Estimates for ideal, clean interfaces

compound & theory & remark & work of separation [J/m²] \\
\hline
Pb(111)–Si-terminated X1 oxyorthosilicate-structured La2SiO5(010) interface & ML-r2SCAN+rVV10 & this method failed a lab check: a work of adhesion's change between two substrates & 0.44 \\
LaCuO3(10-14) [R-3c] on LiO(0001) [P63/mmc] & ML-r2SCAN+rVV10 & this method failed a lab check: work of separation & 1.13 \\
ZrAl3(001) [I4/mmm] on YbPd(111) [Pm-3m] & ML-r2SCAN+rVV10 & - & 3.39 \\
Au(001)–shcherbinaite-structured V2O5(001) interface & ML-r2SCAN+rVV10 & this method failed a lab check: a work of adhesion's change between two substrates & 0.59 \\
Co2MnAl(111) [Fm-3m] on TaN(10-10) [P-6m2] & ML-r2SCAN+rVV10 & - & 3.41 \\
ZrC(100) [Fm-3m] on V3Sb(110) [Pm-3n] & ML-r2SCAN+rVV10 & - & 3.79 \\
PdAs2(110) [Pa-3] on Ge3N4(10-10) [P31c] & ML-r2SCAN+rVV10 & this method failed a lab check: work of separation & 2.04 \\
P-62m Yb3Si5(10-11) on Fm-3m Ag(110) & ML-r2SCAN+rVV10 & - & 2.02 \\